Surrogate-model predictions

According to ML-estimated HSE06, the F_O–Na_Hf center in monoclinic HfO2 [P2_1/c, No. 14] has a binding energy E_b for F_O[+1] + Na_Hf[+1] → (F_O–Na_Hf)[+2] (positive = bound) of 0.27 eV.